ML-r2SCAN+rVV10 with HSE06 band edges predicts that the point defect Si_Ga in Ga₂MgS₂Se₂ (R3̄m) (remark: further charges may be stable) has a (+/0) defect level above the top of the valence band of 2.15 eV.
ML-r2SCAN gives Ni₄Sr₇Zn₄ (C2) a shear modulus G of 13.7 GPa.